Compound & Symmetry & Functional & Remark & Predicted E_gap [eV] \\
\hline
Zn2GeP2S & I-4m2 & ML-r²SCAN & - & 1.02 \\
Sm3Ga8PH2Pd9 & I-42d & ML-r²SCAN & 4f levels left out & 0.00 \\